Surrogate-model predictions

According to ML-predicted r2SCAN+rVV10, cubic V3Sn (100) on top of monoclinic TiS3 (001) (remark: this method failed a lab check: work of separation) has a work of separation of 2.55 J/m². According to ML-predicted r2SCAN+rVV10, hexagonal LaGa2 (0001) on top of hexagonal AuSn (0001) has a work of separation of 3.1 J/m². According to ML-predicted r2SCAN+rVV10, cubic CoAl (110) on top of tetragonal Bi2O2Se (103) (remark: this method failed a lab check: work of separation) has a work of separation of 1.55 J/m². According to ML-predicted r2SCAN+rVV10, cubic Sr3SnO (100) on top of orthorhombic MgSiN2 (010) (remark: this method failed a lab check: work of separation) has a work of separation of 1.92 J/m². At the ML-predicted r2SCAN+rVV10 level, cubic MgTe2 (100) on top of tetragonal Ba4Sb2O (101) shows a work of separation of 0.76 J/m². At the ML-predicted r2SCAN+rVV10 level, cubic LaTe (100) on top of tetragonal SnO2 (110) (remark: this method failed a lab check: work of separation) shows a work of separation of 2.28 J/m². According to ML-predicted r2SCAN+rVV10, trigonal MgI2 (0001) on top of hexagonal K3Sb (10-10) has a work of separation of 0.16 J/m². According to ML-predicted r2SCAN+rVV10, an Ag (001)/RuO2 (101) stack (remark: this method has passed no lab check, and failed one on pairs that react) has a work of separation of 1.4 J/m².